Compound, Symmetry, Functional, α at 589 nm (direct transitions only) [per μm]
RbScCl2F2, P4/mmm, ML-r²SCAN+rVV10 shifted to the HSE06 gap, 0.0
LiSrBiBr6, P312, ML-r²SCAN+rVV10 shifted to the HSE06 gap, 0.0
Br6 Pb1 Rb2 Sn1, R3, ML-r²SCAN+rVV10 shifted to the HSE06 gap, 0.3
K1 O2 Pa1 S1, Imm2, ML-r²SCAN shifted to the HSE06 gap, 0.0